F8 Si1 Sn2 (C2/m, monoclinic), (0 0 1) surface
functional: ML-r²SCAN+rVV10
surface energy σ: 0.20 J/m²